crystal & space group & case & method & remark & transition level above valence band (0/-1) [eV] \\
\hline
orthorhombic AlInGe₂O₆ & No. 54 & antisite germanium on the oxygen sublattice & ML-HSE06 & further charges may be stable & 2.11 \\
orthorhombic Sr₂In₅P₅ & No. 62 & silicon-on-phosphorus substitution & ML-HSE06 & further charges may be stable & 0.02 \\